# Estimates from a network trained on simulations for real and hypothetical materials

| compound | space group | theory | mean electron effective mass [m_e] |
|---|---|---|---|
| BeF4NaTl | P21/m, No. 11 | ML-r2SCAN+rVV10 | 0.90 |